Machine-learning estimates, not calculations

SrO(100) covered by Ti3Al(10-10) was studied in ML-r²SCAN+rVV10 (remark: this method failed a lab check: work of separation), where its separation work equals 1.3 J m-2. the berlinite-type AlPO4(10−12)/Pt(111) interface was studied in ML-r²SCAN+rVV10 (remark: this method failed a lab check: a work of adhesion's change between two substrates), where its ideal work of separation (W_sep) equals 0.7 J m-2. Within ML-r²SCAN+rVV10, P213 PtAl(110) on P-62m Pd2Ge(10-10) is found to have a separation work of 3.1 J m-2. Within ML-r²SCAN+rVV10, Pm-3m LaCd(110) on Fddd BaAu2P4(001) (remark: this method failed a lab check: work of separation) is found to have a separation work of 2.2 J m-2. Fm-3m Cu(110) on Fd-3m LaPt2(110) was studied in ML-r²SCAN+rVV10, where its separation work equals 3 J m-2. Cmcm NiB(010) on Fd-3m Fe3O4(100) was studied in ML-r²SCAN+rVV10, where its separation work equals 2.3 J m-2. CaZn2As2(0001) covered by VB2(10-12) was studied in ML-r²SCAN+rVV10 (remark: this method failed a lab check: work of separation), where its separation work equals 2.1 J m-2. Within ML-r²SCAN+rVV10, CsH(100) covered by KHgF3(100) is found to have a separation work of 1.9 J m-2. Within ML-r²SCAN+rVV10, IrSi(101) covered by BaAg2(112) is found to have a separation work of 2.1 J m-2. Within ML-r²SCAN+rVV10, P63/mmc NbSe2(0001) on R-3m Ba3As2O8(0001) (remark: this method failed a lab check: work of separation) is found to have a separation work of 0.4 J m-2. Within ML-r²SCAN+rVV10, K2UO4(001) covered by ThS2(001) is found to have a separation work of 0.7 J m-2. ZnSe(100) covered by orthorhombic CaSnO3(010) was studied in ML-r²SCAN+rVV10, where its separation work equals 1.2 J m-2. Within ML-r²SCAN+rVV10, MgAu(100) covered by NdCd(111) is found to have a separation work of 2.2 J m-2. Within ML-r²SCAN+rVV10, Fm-3m ScSb(100) on Pm-3m Ti3AlC(100) is found to have a separation work of 3.4 J m-2. Within ML-r²SCAN+rVV10, the Mo-terminated A15-type Mo3Si(001)/Al3Sc(111) interface (remark: this method has passed no lab check, and failed one on pairs that react) is found to have an ideal work of separation (W_sep) of 3.1 J m-2. Within ML-r²SCAN+rVV10, Pm-3m Ni3Ge(111) on Fm-3m Ni(111) is found to have a separation work of 4.5 J m-2. DyCl3(010) covered by RbSmO2(10-14) was studied in ML-r²SCAN+rVV10, where its separation work equals 0.8 J m-2. CsICl2(01-12) covered by CaMg2As2(0001) was studied in ML-r²SCAN+rVV10, where its separation work equals 0.5 J m-2. Within ML-r²SCAN+rVV10, ScPd3(111) covered by NdHg(111) is found to have a separation work of 2.8 J m-2. Within ML-r²SCAN+rVV10, Li2Se(110) covered by Mo3B2(100) (remark: this method failed a lab check: work of separation) is found to have a separation work of 1.7 J m-2. Within ML-r²SCAN+rVV10, the rhenium diboride-type ReB2(10−10)/Ag(001) interface (remark: this method has passed no lab check, and failed one on pairs that react) is found to have an ideal work of separation (W_sep) of 3 J m-2. Within ML-r²SCAN+rVV10, Pm-3m Ca3SnO(110) on Pmmm KAuO2(011) is found to have a separation work of 1.2 J m-2. Within ML-r²SCAN+rVV10, the W5Si3-type Mo5Si3(101)/Sc(0001) interface (remark: this method has passed no lab check, and failed one on pairs that react) is found to have an ideal work of separation (W_sep) of 4 J m-2. Within ML-r²SCAN+rVV10, Li2S(111) covered by KI(100) is found to have a separation work of 0.2 J m-2. Within ML-r²SCAN+rVV10, the β-NaFeO2-type LiGaO2(010)/RuAl(110) interface (remark: this method failed a lab check: a work of adhesion's change between two substrates) is found to have an ideal work of separation (W_sep) of 1.9 J m-2. I41/amd Sn(110) on P21/m ZrTe3(10-1) was studied in ML-r²SCAN+rVV10, where its separation work equals 0.7 J m-2. Bi2O2Te(101) covered by Ag3AsS4(010) was studied in ML-r²SCAN+rVV10, where its separation work equals 0.4 J m-2. Within ML-r²SCAN+rVV10, LaPd3(100) covered by ThP(100) is found to have a separation work of 3 J m-2. Within ML-r²SCAN+rVV10, GaAsO4(0001) covered by PtSe2(0001) (remark: this method failed a lab check: work of separation) is found to have a separation work of 0.4 J m-2. Within ML-r²SCAN+rVV10, Ca3SnO(100) covered by Pt2Ge(10-10) (remark: this method failed a lab check: work of separation) is found to have a separation work of 1.8 J m-2. TaMoN(001) covered by Ni3Se2(10-11) was studied in ML-r²SCAN+rVV10, where its separation work equals 1.5 J m-2. Within ML-r²SCAN+rVV10, NiAl(110) on ZrO2(210) (polar orthorhombic hafnia structure) (remark: this method failed a lab check: a work of adhesion's change between two substrates) is found to have an ideal work of separation (W_sep) of 1.1 J m-2.